Crystal	Symmetry	Case	Theory	Remark	Result
Fe3Ca3S2	Pm-3m	V_Fe (q = 0), Fe-rich growth conditions	ML-r²SCAN	-	ΔEf 0.2 eV
Ru(11-20)/1L-InSe	-	-	ML-r2SCAN+rVV10 with HSE06 band edges	this method failed a lab check	Schottky barrier to the conduction band 1.0 eV
NbRb3O3S	P21/m	O_i	ML-r2SCAN with HSE06 band edges	further charges may be stable	transition level ε(+1/0) measured from the VBM 0.5 eV
RbHgPO4	Pna21	at 300 K	ML-r²SCAN	-	κL (isotopically pure) 0.7 W/m·K
TaGa14CuN16	Pmm2	Cu_Ta + Ta_Cu antisite pair, charge: 0	ML-r²SCAN	-	energy required to interchange two atoms on nearby lattice sites 1.8 eV
VCoSi/AlSb(001) Schottky junction	-	-	ML-r²SCAN	-	interfacial energy γ 1.7 J/m²
Pt2PdGa	Fmmm	(111) surface	an ML model of the study of adsorption in HSE06 (starting from r2SCAN's structures)	-	ΔE_ads(OH) at the HSE06 level 0.4 eV
BaRa2SeO6	Fm-3m	-	ML-r²SCAN	-	conduction-band effective mass 0.5 m₀